ML estimates for materials that may not exist (not calculations).

AlN/Mg₀.₁₈₇₅Zn₀.₈₁₂₅O heterojunction, strained to Al₀.₂₅Ga₀.₇₅N (0001) by ML-HSE06 with spin–orbit coupling (remark: this method failed a lab check) => valence band offset E_v(AlN) − E_v(Mg₀.₁₈₇₅Zn₀.₈₁₂₅O) -0.53 eV
Hg₀.₆₂₅Zn₀.₃₇₅Se₀.₁₂₅Te₀.₈₇₅/Hg₀.₆₂₅Cd₀.₃₇₅S₀.₃₇₅Te₀.₆₂₅ heterojunction, strained to Zn₀.₄₃₇₅Cd₀.₅₆₂₅Te (001) by ML-HSE06 with spin–orbit coupling (remark: this method failed a lab check) => valence band offset E_v(Hg₀.₆₂₅Zn₀.₃₇₅Se₀.₁₂₅Te₀.₈₇₅) − E_v(Hg₀.₆₂₅Cd₀.₃₇₅S₀.₃₇₅Te₀.₆₂₅) 0.17 eV
Ge₀.₉₃₇₅Sn₀.₀₆₂₅/Si₀.₈₄₃₇₅Ge₀.₁₅₆₂₅ heterojunction, strained to Ge (110) by ML-HSE06 with spin–orbit coupling (remark: this method failed a lab check) => valence band offset E_v(Ge₀.₉₃₇₅Sn₀.₀₆₂₅) − E_v(Si₀.₈₄₃₇₅Ge₀.₁₅₆₂₅) 0.63 eV
In₀.₃₇₅Ga₀.₆₂₅As₀.₀₆₂₅Sb₀.₉₃₇₅/AlAs heterojunction, strained to Ge (110) by ML-HSE06 with spin–orbit coupling (remark: this method failed a lab check) => valence band offset E_v(In₀.₃₇₅Ga₀.₆₂₅As₀.₀₆₂₅Sb₀.₉₃₇₅) − E_v(AlAs) 1.88 eV
In₀.₅₆₂₅Al₀.₄₃₇₅P/In₀.₁₂₅Ga₀.₈₇₅As heterojunction, strained to InP (001) by ML-HSE06 with spin–orbit coupling (remark: this method failed a lab check) => valence band offset E_v(In₀.₅₆₂₅Al₀.₄₃₇₅P) − E_v(In₀.₁₂₅Ga₀.₈₇₅As) -0.66 eV
Zn₀.₂₅Mg₀.₇₅S/ZnSe heterojunction, strained to ZnSe (001) by ML-HSE06 with spin–orbit coupling (remark: this method failed a lab check) => valence band offset E_v(Zn₀.₂₅Mg₀.₇₅S) − E_v(ZnSe) -1.34 eV
Al₀.₁₂₅Ga₀.₈₇₅As₀.₅₆₂₅P₀.₄₃₇₅/Al₀.₁₂₅Ga₀.₈₇₅P heterojunction, strained to GaAs (001) by ML-HSE06 with spin–orbit coupling (remark: this method failed a lab check) => valence band offset E_v(Al₀.₁₂₅Ga₀.₈₇₅As₀.₅₆₂₅P₀.₄₃₇₅) − E_v(Al₀.₁₂₅Ga₀.₈₇₅P) 0.15 eV
MgSe/GaAs₀.₁₈₇₅Sb₀.₈₁₂₅ heterojunction, strained to AlAs₀.₅₆₂₅P₀.₄₃₇₅ (001) by ML-HSE06 with spin–orbit coupling (remark: this method failed a lab check) => valence band offset E_v(MgSe) − E_v(GaAs₀.₁₈₇₅Sb₀.₈₁₂₅) -2.49 eV
GaAs/Al0.1875Ga0.8125As0.3125P0.6875 on GaSb(001) by ML-HSE06 with spin–orbit coupling (remark: this method failed a lab check) => valence band offset E_v(GaAs) − E_v(Al₀.₁₈₇₅Ga₀.₈₁₂₅As₀.₃₁₂₅P₀.₆₈₇₅) 0.20 eV
Al₀.₃₇₅Ga₀.₆₂₅As₀.₂₅Sb₀.₇₅/Al₀.₆₂₅Ga₀.₃₇₅As₀.₅Sb₀.₅ heterojunction, strained to InP (001) by ML-HSE06 with spin–orbit coupling (remark: this method failed a lab check) => valence band offset E_v(Al₀.₃₇₅Ga₀.₆₂₅As₀.₂₅Sb₀.₇₅) − E_v(Al₀.₆₂₅Ga₀.₃₇₅As₀.₅Sb₀.₅) 0.40 eV
CdSe/Zn₀.₀₆₂₅Cd₀.₅₆₂₅Mg₀.₃₇₅S₀.₃₇₅Te₀.₆₂₅ heterojunction, strained to InP (001) by ML-HSE06 with spin–orbit coupling (remark: this method failed a lab check) => valence band offset E_v(CdSe) − E_v(Zn₀.₀₆₂₅Cd₀.₅₆₂₅Mg₀.₃₇₅S₀.₃₇₅Te₀.₆₂₅) -0.49 eV
AlSb/CdSe₀.₆₈₇₅Te₀.₃₁₂₅ heterojunction, strained to GaSb (001) by ML-HSE06 with spin–orbit coupling (remark: this method failed a lab check) => valence band offset E_v(AlSb) − E_v(CdSe₀.₆₈₇₅Te₀.₃₁₂₅) 0.73 eV
In0.5625Ga0.4375As/Al0.6875Ga0.3125As0.625Sb0.375 on InP(001) by ML-HSE06 with spin–orbit coupling (remark: this method failed a lab check) => valence band offset E_v(In₀.₅₆₂₅Ga₀.₄₃₇₅As) − E_v(Al₀.₆₈₇₅Ga₀.₃₁₂₅As₀.₆₂₅Sb₀.₃₇₅) -0.03 eV
Si₀.₀₉₃₇₅Ge₀.₉₀₆₂₅/Si₀.₆₈₇₅Ge₀.₁₈₇₅Sn₀.₁₂₅ heterojunction, strained to GaAs (110) by ML-HSE06 with spin–orbit coupling (remark: this method failed a lab check) => valence band offset E_v(Si₀.₀₉₃₇₅Ge₀.₉₀₆₂₅) − E_v(Si₀.₆₈₇₅Ge₀.₁₈₇₅Sn₀.₁₂₅) 0.27 eV
GaAs₀.₁₂₅P₀.₆₂₅Sb₀.₂₅/Zn₀.₂₅Cd₀.₁₂₅Mg₀.₆₂₅S₀.₈₇₅Te₀.₁₂₅ heterojunction, strained to GaAs (001) by ML-HSE06 with spin–orbit coupling (remark: this method failed a lab check) => valence band offset E_v(GaAs₀.₁₂₅P₀.₆₂₅Sb₀.₂₅) − E_v(Zn₀.₂₅Cd₀.₁₂₅Mg₀.₆₂₅S₀.₈₇₅Te₀.₁₂₅) 1.49 eV
In₀.₆₈₇₅Ga₀.₃₁₂₅As₀.₈₁₂₅P₀.₁₈₇₅/GaAs₀.₅Sb₀.₅ heterojunction, strained to InP (001) by ML-HSE06 with spin–orbit coupling (remark: this method failed a lab check) => valence band offset E_v(In₀.₆₈₇₅Ga₀.₃₁₂₅As₀.₈₁₂₅P₀.₁₈₇₅) − E_v(GaAs₀.₅Sb₀.₅) -0.41 eV